# Estimates from a network trained on simulations for real and hypothetical materials (not first-principles results)

We ran ML-DFT-r2SCAN on LaMnVSi2 (lanthanum manganese vanadium silicide) [No. 69] and found that its saturation magnetic polarisation Js is 0.097 T. When Dy2O2S (dysprosium oxysulfide) [No. 194] is calculated with ML-DFT-r2SCAN, the below-bandgap Fresnel reflectance is 0.140. We ran ML-DFT-r2SCAN on RaCa2MgSi2O8 [P-3] and found that its IR intensity of the most intense mode is 2574 km/mol. When Ag2AlO4 (silver aluminum oxide) [No. 88] is calculated with ML-DFT-r2SCAN, the Poisson coefficient is 0.338. We ran ML-r2SCAN+rVV10 on CoAl(110) on YAlO3(100) (orthorhombic perovskite structure) (remark: this method failed a lab check) and found that its work of adhesion (capped at twice the metal surface energy) is 1.49 J m-2. We ran ML-r2SCAN+rVV10 on a tetragonal Rb2CaH4(001)/cubic Si(111) junction, coincidence cell 4 and found that its interfacial dipole is -2.41 eV. When Te_S in Mg2HgTeS2 [No. 36] (under the most favorable growth conditions for the defect) is calculated with ML-r2SCAN+rVV10 with HSE06 band edges (remark: further charges may be stable), the defect formation energy at the valence band maximum (q = +2) is 0.38 eV. When LiYBr4 (lithium yttrium bromide) [No. 10] is calculated with ML-r2SCAN+rVV10 shifted to the HSE06 gap, the birefringence at 589 nm is 0.084. When intermetallic ScRuZn [No. 189] is calculated with ML-DFT-r2SCAN, the absorption cross section per unit volume of a small sphere in water from 400 to 700 nm is 13.1 μm²/μm³. When Sn6BAs5O20 [No. 81] is calculated with ML-r2SCAN shifted to the HSE06 gap, the α at 589 nm (direct transitions only) is 0.0 per μm. When FrSrF3 (francium strontium fluoride) [No. 161] is calculated with ML-r2SCAN + SOC, the VB spin splitting is 7.46 meV. When Y2ScVO6 (yttrium scandium vanadium oxide) [No. 146] is calculated with ML-r2SCAN+U shifted to the HSE06 gap, the n(E ⊥ c) at 589 nm is 2.06. When intermetallic Ni4AlSn3 [No. 187] is calculated with ML-DFT-r2SCAN, the average imaginary part of the interband relative permittivity (800–2500 nm) is 26.7. When SeB2O3F2 [No. 157] (300 K) is calculated with ML-r2SCAN+rVV10, the κph with boundary scattering for 100 nm grains is 4.8 W m⁻¹ K⁻¹. We ran ML-DFT-r2SCAN on TaRhZn [P4/nmm] and found that its interband part of Im ε(ω) at a photon energy of 2 eV is 25.8. When Co2Sr2Sb2C [No. 12] is calculated with ML-DFT-r2SCAN, the compressional wave velocity is 4.02 km/s. We ran ML-DFT-r2SCAN on AlSnSbAu3 [No. 194] and found that its Pugh's ratio B/G is 4.39. When intermetallic Ba2NiAl2 [No. 15] is calculated with ML-DFT-r2SCAN, the lowest plasmon energy is 9.8 eV. We ran ML-DFT-r2SCAN on intermetallic Cu4CoIr2Zn [No. 166] and found that its E is 175 GPa. When Ti6In3Ni2Pd4 [P42/mnm] is calculated with ML-DFT-r2SCAN, the cohesive energy is 4.55 eV/atom. When intermetallic Sc3Ni2RhGa3 [No. 189] is calculated with ML-DFT-r2SCAN, the L* value is 76.4. We ran ML-DFT-HSE06 on Al2GeSe4 [P-3m1] and found that its below-bandgap Fresnel reflectance is 0.222. We ran ML-DFT-r2SCAN on ordered In0.75Al0.25P [No. 215] (300 K) and found that its ρc_v is 1.51 MJ/(m³ K). We ran ML-DFT-r2SCAN on Y2Au3Ge (yttrium gold germanide) [No. 25] and found that its spectral position of the reflectivity minimum is 461 nm.